Estimates from a network trained on simulations (not simulated directly).

PaF$_5$ [Cmcm, No. 63] by ML-r2SCAN meta-GGA => vib. free energy (100 K) 40.9 meV atom⁻¹
Ge2RuF8 [P-1] by ML-r²SCAN+U+rVV10 => vib. free energy (100 K) 48.1 meV atom⁻¹
Li2BeSnSe4 [Pmn21] by ML-r²SCAN+rVV10 => vib. free energy (100 K) 37.4 meV atom⁻¹
TlFeO2 [R-3m] by ML-r²SCAN+U => vib. free energy (100 K) 43.1 meV atom⁻¹